Estimates for ideal, clean interfaces

Task: estimate the ML-r2SCAN+rVV10 result for R-3m LiPb(01-12) on P-1 HfZrO4(101) [baddeleyite (-101)] (remark: this method failed a lab check: work of separation).
Answer: interfacial work of separation 1.28 J m⁻²

Q: What does ML-r2SCAN+rVV10 give for the Rh(111)/SrSn(001) interface?
A: The interfacial work of separation is 2.41 J m⁻².

Task: estimate the ML-r2SCAN+rVV10 result for Fm-3m Pd(100) on P63/mmc TlInS2(0001) (remark: this method failed a lab check: work of separation).
Answer: interfacial work of separation 1.13 J m⁻²

Q: What does ML-r2SCAN+rVV10 give for Pm-3n Nb3Sn(110) on Fm-3m Cu(110)?
A: The interfacial work of separation is 3.75 J m⁻².

Task: estimate the ML-r2SCAN+rVV10 result for the Pt(100)/Ga(111) interface.
Answer: interfacial work of separation 4.3 J m⁻²

Task: estimate the ML-r2SCAN+rVV10 result for the La₁₀Si₈O₃(10-10)/Ta₂N(0001) interface.
Answer: interfacial work of separation 3.15 J m⁻²

Q: What does ML-r2SCAN+rVV10 give for the PdCoO₂(01−11)/Sr(001) interface (remark: this method has passed no lab check, and failed one on pairs that react)?
A: The interfacial work of separation is 2.84 J m⁻².

Q: What does ML-r2SCAN+rVV10 give for the Hf₃Ge₂(110)/YNi₂(110) interface?
A: The interfacial work of separation is 4.05 J m⁻².

Task: estimate the ML-r2SCAN+rVV10 result for the ZnAl₂Te₄(100)/LaSeF(10-10) interface.
Answer: interfacial work of separation 0.32 J m⁻²

Task: estimate the ML-r2SCAN+rVV10 result for P-6m2 MoP(10-10) on Cmc21 WP2(021).
Answer: interfacial work of separation 1.57 J m⁻²

Task: estimate the ML-r2SCAN+rVV10 result for P4/mmm NbIr(100) on P4mm BaTiO3(100) (remark: this method failed a lab check: work of separation).
Answer: interfacial work of separation 3.24 J m⁻²

Q: What does ML-r2SCAN+rVV10 give for the ZnSnAs₂(110)/ZnSe(110) interface?
A: The interfacial work of separation is 1.23 J m⁻².

Q: What does ML-r2SCAN+rVV10 give for the AlGa₃N₄(010) [wurtzite (11-20)]/HfO₂(010) [Pbca] interface?
A: The interfacial work of separation is 4.12 J m⁻².

Task: estimate the ML-r2SCAN+rVV10 result for the Co₂FeSi(110)/TaB₂(0001) interface.
Answer: interfacial work of separation 4.91 J m⁻²

Q: What does ML-r2SCAN+rVV10 give for the Zr₃O(10-11)/ScAlN₂(010) [wurtzite (10-10)] interface (remark: this method failed a lab check: work of separation)?
A: The interfacial work of separation is 2.18 J m⁻².

Q: What does ML-r2SCAN+rVV10 give for I4/mmm TiAl3(112) on P63/mmc Nb2GaC(0001)?
A: The interfacial work of separation is 4.19 J m⁻².

Task: estimate the ML-r2SCAN+rVV10 result for P-62m TaN(10-10) on F-43m AlSb(111)B (remark: this method failed a lab check: work of separation).
Answer: interfacial work of separation 2.24 J m⁻²

Task: estimate the ML-r2SCAN+rVV10 result for the TaN(11-20) [P-62m]/VB(010) interface.
Answer: interfacial work of separation 5.35 J m⁻²

Task: estimate the ML-r2SCAN+rVV10 result for Fm-3m Ca(110) on P4/mmm MnAl(201).
Answer: interfacial work of separation 1.95 J m⁻²

Task: estimate the ML-r2SCAN+rVV10 result for the ScGe(010)/Er₂O₂Se(0001) interface (remark: this method failed a lab check: work of separation).
Answer: interfacial work of separation 1.45 J m⁻²

Task: estimate the ML-r2SCAN+rVV10 result for the Ni₃Si(111)/VTc(110) interface.
Answer: interfacial work of separation 5.05 J m⁻²

Task: estimate the ML-r2SCAN+rVV10 result for the FeNi₃(111)/Hf₂S(10-10) interface.
Answer: interfacial work of separation 3.16 J m⁻²

Q: What does ML-r2SCAN+rVV10 give for the YPt₃(110)/Ta₂AlC(0001) interface?
A: The interfacial work of separation is 5.48 J m⁻².

Task: estimate the ML-r2SCAN+rVV10 result for the NbIr(100)/Ru₇B₃(10-10) interface.
Answer: interfacial work of separation 5.56 J m⁻²

Q: What does ML-r2SCAN+rVV10 give for P63/mmc La(0001) on Pnnm CrB4(001)?
A: The interfacial work of separation is 3.29 J m⁻².

Q: What does ML-r2SCAN+rVV10 give for P42/mnm FeF2(001) on Fm-3m CaTe(100)?
A: The interfacial work of separation is 1.42 J m⁻².

Task: estimate the ML-r2SCAN+rVV10 result for Ir(111) on B-ended W2B(001) (CuAl2 structure) (remark: this method has passed no lab check, and failed one on pairs that react).
Answer: interfacial work of separation 4.67 J m⁻²

Q: What does ML-r2SCAN+rVV10 give for the Ni₃Se₂(10-11)/SrN₆(011) interface (remark: this method failed a lab check: work of separation)?
A: The interfacial work of separation is 0.45 J m⁻².

Q: What does ML-r2SCAN+rVV10 give for the Si(100)/ε-GaSe(0001) interface?
A: The interfacial work of separation is 0.3 J m⁻².

Q: What does ML-r2SCAN+rVV10 give for Im-3m Nb(100) on Im-3m W(110)?
A: The interfacial work of separation is 4.92 J m⁻².

Q: What does ML-r2SCAN+rVV10 give for the NbAu₂(10-10)/Ir(111) interface?
A: The interfacial work of separation is 5.66 J m⁻².

Task: estimate the ML-r2SCAN+rVV10 result for I4/mcm Co2B(101) on Pm-3m SmRh(100).
Answer: interfacial work of separation 4.14 J m⁻²